Formula, Space group, System, Method, Remark, Transition level ε(+/0) measured from the VBM [eV]
rubidium antimonide (Rb3Sb), P63/mmc, substitutional Ba impurity at the Rb site (Ba_Rb), ML-HSE, further charges may be stable, 0.6
MgSnAsSb, I212121, As monovacancy (V_As), ML-HSE, further charges may be stable, 0.3